Estimated by a model fitted to DFT

zinc-blende gallium arsenide, O_As-Ca_Ga | surrogate HSE (remark: shallow levels aren't counted) | trap level Et − Ev (2-/0) 1.26 eV
monoclinic zirconium dioxide, Zn_Zr-B_Zr | estimated HSE | complex binding energy for Fermi level at the host's own trapped hole's level (isolated defects minus complex) 0.86 eV
sapphire (aluminum oxide), Li_i-Be_Al | estimated HSE | complex binding energy for n-type limit, EF = Ec (isolated defects minus complex) 0.2 eV
ferroelectric orthorhombic hafnia, Fe_i-K_Hf | estimated HSE (remark: shallow levels aren't counted) | trap level Et − Ev (-/0) 2.6 eV
bixbyite yttria (space group Ia-3), interstitial vanadium diffusion, q = +5 | ML-estimated r²SCAN | migration barrier 1.78 eV
diamond cubic silicon (space group Fd-3m), C_i-Ag_Si | ML-HSE | complex binding energy for neutral pair from neutral constituents (isolated defects minus complex) 1.44 eV
4H-silicon carbide (space group P6_3mc), Pd_Si-Be_Si | ML-HSE (remark: shallow levels aren't counted) | trap level Et − Ev (3-/2-) 2.04 eV
Ge (space group Fd-3m), P migration by the interstitial mechanism, diamond-cubic, charge 0 | estimated r²SCAN | migration barrier 0.48 eV
HZO (space group Pc), Zn_Zr-W_Zr, alloy with ordered site occupancy | surrogate HSE | complex binding energy for W_Zr^{••} + Zn_Zr′′ ⇌ (W_Zr–Zn_Zr)^{×} (isolated defects minus complex) 1.01 eV
hexagonal boron nitride, V_N-Ba_B | ML-HSE | complex binding energy for Ba_B′ + V_N^{×} ⇌ (Ba_B–V_N)′ (isolated defects minus complex) 4.39 eV
β-silicon nitride, S_N-Hf_Si | surrogate HSE | complex binding energy for p-type limit, EF = Ev (isolated defects minus complex) 0.1 eV
w-aluminum nitride, H_i-Ga_N | surrogate HSE (remark: shallow levels aren't counted) | trap level Et − Ev (0/+) 2.75 eV
rhombohedral LAO, Ta_Al-Sc_Al | ML-HSE | complex binding energy for Sc_Al^{×} + Ta_Al^{••} ⇌ (Sc_Al–Ta_Al)^{••} (isolated defects minus complex) 0.11 eV
Cu2O (space group Pn-3m), Re on Cu's site next to Si on O's site | ML-HSE | complex binding energy for n-type limit, EF = Ec (isolated defects minus complex) 0.39 eV
diamond (carbon), H_i-Y_C | estimated HSE | complex binding energy for p-type limit, EF = Ev (isolated defects minus complex) 1.7 eV
zinc-blende ZnS, F_i-La_Zn | ML-predicted HSE | complex binding energy for p-type limit, EF = Ev (isolated defects minus complex) 0.18 eV
wurtzite beryllium oxide, Cl_i-Y_Be | ML-HSE (remark: shallow levels aren't counted) | trap level Et − Ev (0/+) 4.83 eV
wurtzite GaN (space group P63mc), Cl on N's site next to a vacancy of Ga | estimated HSE | complex binding energy for Cl_N^{••} + V_Ga′′ ⇌ (Cl_N–V_Ga)^{×} (isolated defects minus complex) 4.05 eV
alpha-quartz GeO2 (space group P3121), Se on O's site next to Te on O's site | surrogate HSE (remark: shallow levels aren't counted) | trap level Et − Ev (3+/4+) 0.27 eV
bixbyite indium(III) oxide, C_i-Mo_In | surrogate HSE (remark: shallow levels aren't counted) | trap level Et − Ev (3+/5+) 0.98 eV
quartz (silica) (space group P3_221), Li_i-Fe_Si | ML-predicted HSE | complex binding energy for Fe_Si^{×} + Li_i^{•} ⇌ (Fe_Si–Li_i)^{•} (isolated defects minus complex) 0.15 eV
β-Ga2O3 (space group C2/m), Mg on Ga's site next to Ni on Ga's site | ML-HSE (remark: shallow levels aren't counted) | trap level Et − Ev (2-/-) 1.97 eV
hexagonal lanthana, Cl_O-Ag_La | estimated HSE (remark: shallow levels aren't counted) | trap level Et − Ev (+/3+) 0.59 eV
2H-molybdenum disulphide, H_i-Sr_Mo | ML-estimated HSE | complex binding energy for Sr_Mo′ + H_i^{•} ⇌ (Sr_Mo–H_i)^{×} (isolated defects minus complex) 1.12 eV